Machine-learning estimates, not calculations

With ML-estimated HSE06, we obtain for C on O's site next to interstitial Na in monoclinic HfO2 (P21/c) (remark: shallow levels aren't counted) a charge-state transition level (7+/5+) referenced to the VBM of 1.81 eV.
Calculations on a N–Al defect pair (N_i–Al_Si) in 3C-SiC with ML-estimated HSE06 yield a complex binding energy (neutral defects, positive = bound) of 1.83 eV.